Estimated by a model fitted to DFT

- h-BN, substitutional Ta on the B site adjacent to a vacant B site: estimated HSE06 binding energy, neutral complex from neutral partners 5.96 eV
- rutile SnO2, complex of Ga substituting for Sn and substitutional Mg on the Sn sublattice: estimated HSE06 binding energy evaluated at mid-gap 0.01 eV
- monoclinic Ga2O3, Si-on-Ga substitution directly beside one B atom in place of a host Ga atom: ML-predicted HSE06 binding energy (positive if they attract) (B_Ga(0) + Si_Ga(+1) → B_Ga–Si_Ga(+1)) 0.07 eV
- alpha-quartz SiO2 in P3221, interstitial Cu next to a K interstitial: surrogate HSE06 E_B (neutral) 4.17 eV
- anatase TiO2, Si occupying one Ti site in the first coordination shell of substitutional Fe on the Ti site: ML-predicted HSE06 binding energy (positive if they attract) (Fe_Ti(-2) + Si_Ti(0) → Fe_Ti–Si_Ti(-2)) 0.17 eV
- 4H-SiC, substitutional O on the C sublattice next to an extra, interstitial Mn atom: ML-predicted HSE06 binding energy (positive if they attract) (O_C(+2) + Mn_i(+1) → O_C–Mn_i(+3)) -0.71 eV
- zinc-blende GaAs, one Sc atom in place of a host Ga atom paired with F occupying one As site at nearest-neighbour distance: ML-estimated HSE06 binding energy in the neutral charge state 0.91 eV
- monoclinic HfO2, La_Hf-O_i complex: ML-predicted HSE06 binding energy (positive if they attract) (Fermi level at the host's own trapped hole's level) 0.62 eV
- monoclinic ZrO2, first-neighbour pair formed by the Be_i defect and a vacancy left by a missing Zr atom: ML-HSE06 fixed-charge binding energy (q = +1) 2.41 eV
- quartz-type GeO2, H_i-H_i pair: estimated HSE06 binding energy (positive if they attract) (H_i(+1) + H_i(+1) → H_i–H_i(+2)) -0.67 eV
- Hf0.5Zr0.5O2 in hafnia's polar orthorhombic form, with Hf and Zr in alternate (001) planes, B on Zr's site next to Ta on Hf's site: ML-HSE06 neutral complex dissociation energy 4.02 eV
- diamond cubic Si in Fd-3m, one Ag atom in place of a host Si atom adjacent to one Se atom in place of a host Si atom: surrogate HSE06 binding energy (positive if they attract) (Ag_Si(-1) + Se_Si(0) → Ag_Si–Se_Si(-1)) 2.07 eV
- crystalline InGaZnO4, with Ga and Zn ordered in rows, Al occupying one In site paired with Ag on the Zn sublattice at nearest-neighbour distance: estimated HSE06 binding energy evaluated at the valence band's top 0.17 eV
- alpha-GaN, Sc_Ga-Na_i complex: surrogate HSE06 binding energy (positive if they attract) (Sc_Ga(0) + Na_i(+1) → Sc_Ga–Na_i(+1)) 0.11 eV
- hafnon, HfSiO4, magnesium in place of one silicon atom paired with a Re_Hf substitution: ML-predicted HSE06 fixed-charge binding energy (q = -5) -1.59 eV
- ZrSiO4 in I41/amd, As on the Zr sublattice immediately neighbouring Re at a site normally held by Zr: ML-predicted HSE06 stabilization energy of the pair in As_Zr(-1) + Re_Zr(0) → As_Zr–Re_Zr(-1) 0.33 eV
- C in Fd-3m, nearest-neighbour pair of P substituting for C and interstitial F: ML-HSE06 binding energy (positive if they attract) (between neutral defects) 5.78 eV
- zinc-blende AlAs, nearest-neighbour pair of the Cl interstitial and the Be_Al substitutional defect: ML-estimated HSE06 binding energy (positive if they attract) (Fermi level at the conduction band's bottom) -0.06 eV
- zinc-blende GaP, one Ta atom in place of a host Ga atom and Sc on the Ga sublattice side by side: ML-predicted HSE06 binding energy (positive if they attract) (Sc_Ga(0) + Ta_Ga(-1) → Sc_Ga–Ta_Ga(-1)) 0.13 eV
- wurtzite AlN, nearest-neighbor pair of W at an Al site and substitutional Hf on the Al sublattice: surrogate HSE06 neutral complex dissociation energy 1.3 eV
- zinc-blende GaSb, N interstitial beside La replacing a Ga atom: surrogate HSE06 energy released by the reaction La_Ga(0) + N_i(-1) → La_Ga–N_i(-1) 0.28 eV
- bromellite (BeO), Mg_Be-N_i pair: surrogate HSE06 pair binding energy (Mg_Be(0) + N_i(+2) → Mg_Be–N_i(+2)) 0.4 eV